Machine-learning estimates, not calculations

wurtzite GaN (space group P6<sub>3</sub>mc, No. 186), S–Be defect pair (S<sub>N</sub>–Be<sub>i</sub>) | ML-predicted hybrid DFT (HSE06) (remark: shallow levels aren't counted) | trap level E<sub>t</sub> − E<sub>v</sub> (+1/+3): 2.82 eV
monoclinic ZrO<sub>2</sub> (space group P2<sub>1</sub>/c, No. 14), In–Si defect pair (In<sub>Zr</sub>–Si<sub>O</sub>) | ML-estimated hybrid DFT (HSE06) (remark: shallow levels aren't counted) | trap level E<sub>t</sub> − E<sub>v</sub> (-3/-2): 3.55 eV
quartz (SiO<sub>2</sub>) (space group P3<sub>2</sub>21, No. 154), H–Na defect pair (H<sub>i</sub>–Na<sub>i</sub>) | surrogate hybrid DFT (HSE06) (remark: shallow levels aren't counted) | trap level E<sub>t</sub> − E<sub>v</sub> (0/+2): 3.68 eV
3C-SiC (space group F-43m, No. 216), Pt–Fe defect pair (Pt<sub>C</sub>–Fe<sub>i</sub>) | ML-estimated hybrid DFT (HSE06) (remark: shallow levels aren't counted) | trap level E<sub>t</sub> − E<sub>v</sub> (0/+1): 1.32 eV
HfO2 (space group Pca21), P on Hf's site next to interstitial O | ML-estimated hybrid DFT (HSE06) (remark: shallow levels aren't counted) | trap level E<sub>t</sub> − E<sub>v</sub> (+1/+2): 0.86 eV
corundum (Al<sub>2</sub>O<sub>3</sub>), Al–Ni defect pair (Al<sub>i</sub>–Ni<sub>i</sub>) | estimated hybrid DFT (HSE06) (remark: shallow levels aren't counted) | trap level E<sub>t</sub> − E<sub>v</sub> (+1/+2): 5.91 eV